Surrogate-model predictions

Task: estimate the ML-predicted HSE06 result for the N_i defect and substitutional Al on the Hf site side by side in monoclinic HfO2 in P21/c.
Answer: binding energy for Al_Hf(+1) + N_i(+3) → Al_Hf–N_i(+4) 2.31 eV